Predictions of a model fitted to DFT:

Formula  Symmetry  Functional  Remark  Result
glassy Ta-Hf-Y-Al-O (cation ratio Ta:Hf:Y:Al = 43:30:18:9)  -  ML-r2SCAN+rVV10  a learned potential made the glass  formation energy per atom -3.41 eV/atom
CuHgZrS₄  Imma, no. 74  ML-DFT (r2SCAN)  without LO-TO splitting  highest Γ-point phonon frequency 357 cm⁻¹
YHPo  P-6m2  ML-DFT (r2SCAN)  -  estimated VBM–CBM gap 1.84 eV
glassy tantalum-phosphorus-tellurium (23 at.% Ta, 9 at.% P and 68 at.% Te)  -  ML-r2SCAN+rVV10  a learned potential made the glass  Young's modulus 27.7 GPa